# Learned estimates of DFT results for materials that may not exist (not first-principles results)

ML-DFT (r2SCAN) run on MnRu6Ga6 in Immm, (010)-oriented surface finished: r²SCAN adsorption energy of CH3 = 0.56 eV
ML-hybrid DFT (HSE06) run on SrAs2O4 in C2, (40-1)-oriented surface, from the bulk band edges finished: IP = 6.67 eV
ML-DFT (r2SCAN) run on Sr2Co2Bi4Ru3O17 in P21, (100) surface, from the bulk band edges finished: IP = 4.63 eV
an ML model of the study of adsorption in HSE06 (starting from r2SCAN's structures) run on Au4SiSb in P-1, (01-1)-oriented surface finished: adsorption energy E_ads of S at the HSE06 level = -0.60 eV
ML-r2SCAN+rVV10 run on Al(111) on TiSi2(010) (C49 structure) (remark: this method failed a lab check) finished: work of separation = 2.31 J m-2
ML-r2SCAN+rVV10 with HSE06 band edges run on HfSiO4 (100)/Tl (0001) interface finished: Φ_Bn = 2.10 eV
ML-r2SCAN with HSE06's shift run on amorphous Ta57Si43 oxide (remark: a learned potential made the glass; this method failed a lab check) finished: predicted Tauc band gap = 5.01 eV
ML-DFT (r2SCAN) run on CuBeGaPN4 in Pc, (010) surface finished: IP = 4.99 eV
ML-r2SCAN with HSE06 band edges run on ZnGeAsSb in Cc, hydrogen in an interstitial position, at the allowed chemical potentials that minimize its formation energy (remark: further charges may be stable) finished: midgap formation energy = 1.68 eV
ML-DFT (r2SCAN) run on CeSeO5 in C2/c finished: electron band mass = 37 m₀
ML-DFT (r2SCAN) run on ErCoGe2 in Cmcm finished: intrinsic resistivity at 300 K = 24.7 uOhm cm
ML-DFT (r2SCAN) run on Fe2SbIrO6 in Pnnm finished: bulk modulus B = 172 GPa
ML-DFT (r2SCAN) run on Ca5(BO3)3Br in C222_1 (remark: without LO-TO splitting) finished: highest optical phonon frequency at Γ = 1348 cm^-1
ML-DFT (r2SCAN) run on a-Si–Al–Mg–O (17.6 at.% Si, 15 at.% Al, 4.9 at.% Mg and 62.5 at.% O) (remark: a learned potential made the glass) finished: E_form = -2.99 eV per atom
ML-r2SCAN with HSE06 band edges run on FeGa3 in P4_2/mnm, carbon at the gallium position (remark: further charges may be stable) finished: charge-state transition level (+1/0) referenced to the VBM = 0.84 eV
ML-r2SCAN+rVV10 with HSE06 band edges run on monolayer MoTe2 on 1T-TaS2 (remark: this method failed a lab check) finished: Φ_Bn = 1.16 eV
ML-r2SCAN+rVV10 run on CsIn2AsSe2 in P-4m2 finished: ΔH_f = -0.85 eV per atom
ML-DFT (r2SCAN) run on amorphous Te64Al36 oxynitride with 31% N (remark: a learned potential made the glass) finished: E_form = -1.54 eV per atom
ML-DFT (r2SCAN) run on Ra2TaRuO6 in P-1 finished: electron band mass = 1.59 m₀
an ML model of the study of a defect (r2SCAN, against HSE06's band edges, with one trapped carrier's self-interaction removed) run on Ca5Ga12Ni5O28 in P2_1/c, germanium at the gallium position (remark: further charges may be stable) finished: energy of formation of the defect with the Fermi energy at the gap centre, in the growth limit that favours it = -0.01 eV
an ML model of a dielectric-dependent hybrid + SOC run on BaSnO3–BiLuO3 heterointerface on PbHf0.25Sn0.75O3(001) (remark: this method failed a lab check) finished: band offset CBM(BiLuO3) − CBM(BaSnO3) = 1.94 eV
ML-DFT (r2SCAN) run on ErH2/β-Ga2O3 (100) finished: interfacial energy σ = -4.10 J m-2
ML-DFT (r2SCAN) run on HfMg2Zr3BN3 in P-3m1 finished: ΔH_f = -1.27 eV per atom
ML-DFT (r2SCAN) run on Cu3PSe4 in I-42m, (101)-oriented surface, from the bulk band edges finished: IP = 4.74 eV